Estimated by a model fitted to DFT

Pd(111) in contact with Ta-terminated Ta2N(10−11) / estimated r2SCAN+rVV10 (remark: this method has passed no lab check, and failed one on pairs that react) / W_sep: 5.2 J/m2
Fm-3m Ir(100) on Pm-3m TiTc(110) / estimated r2SCAN+rVV10 / W_sep: 6.2 J/m2
tetragonal TiAl3(001) deposited on monoclinic Ni3Sn4(001) / estimated r2SCAN+rVV10 / W_sep: 2.8 J/m2
trigonal Ni2In3(10-10) deposited on hexagonal Pt2Ge(10-10) / estimated r2SCAN+rVV10 / W_sep: 2.8 J/m2